Estimates, from a fitted model

Columns: ML-estimated electrical resistivity [μΩ-cm]; ML-estimated formation enthalpy [eV/atom]
Li₁₂Os₃Si₄ [I4̄3d, no. 220] 182 -0.30
Ho3Pt 193 -0.77
Pd2Pb 37.9 -0.32
Rh1.08Sn0.9Si0.1 56 -0.56
Cr₂NTi₂ 63 -0.75
O8V11 109 -1.90
Fe₀.₀₅Co₂Ni₀.₉₅S₄ 674 -0.52
CSiTi₂ 25.9 -0.85